Estimates for ideal, clean interfaces

At the estimated r2SCAN+rVV10 level, Rb2S3(100) grown on ZnTe(110) shows a work of separation of 0.57 J/m².

At the estimated r2SCAN+rVV10 level, LaSn3(110) grown on CaCN2(11-20) (remark: this method failed a lab check: work of separation) shows a work of separation of 1.05 J/m².

At the estimated r2SCAN+rVV10 level, a Ca(111)/SrO(110) stack (remark: this method failed a lab check: a work of adhesion's change between two substrates) shows a work of separation of 1.2 J/m².

According to estimated r2SCAN+rVV10, I4/m Ti4O5(101) on Pna21 BiInO3(010) (remark: this method failed a lab check: work of separation) has a work of separation of 3.53 J/m².

At the estimated r2SCAN+rVV10 level, LuPd(100) grown on TiGe2(010) shows a work of separation of 2.64 J/m².

According to estimated r2SCAN+rVV10, ScAl3N4(010) [wurtzite (11-20)] grown on BaCu2O2(100) has a work of separation of 2.15 J/m².

At the estimated r2SCAN+rVV10 level, Ru(10-11) grown on Y2SiO5(11-1) (remark: this method failed a lab check: work of separation) shows a work of separation of 1.36 J/m².

At the estimated r2SCAN+rVV10 level, I41/amd GdVO4(100) on P63/mmc GaS(0001) shows a work of separation of 0.33 J/m².

According to estimated r2SCAN+rVV10, YGe3(010) grown on hexagonal NbN(10-10) has a work of separation of 2.72 J/m².

According to estimated r2SCAN+rVV10, SrPd2(100) grown on NdCd(100) has a work of separation of 3.12 J/m².

According to estimated r2SCAN+rVV10, RhTe(10-10) grown on Ca(100) has a work of separation of 2.28 J/m².

At the estimated r2SCAN+rVV10 level, ZrPtGe(001) grown on K2HgO2(110) (remark: this method failed a lab check: work of separation) shows a work of separation of 1.43 J/m².